A fitted model's guesses for real and hypothetical materials (not first-principles results)

Task: estimate the ML-r²SCAN+rVV10 and r²SCAN result for SnMg2O2S2 [No. 15].
Answer: dimensionless Fröhlich coupling strength for electrons 1.5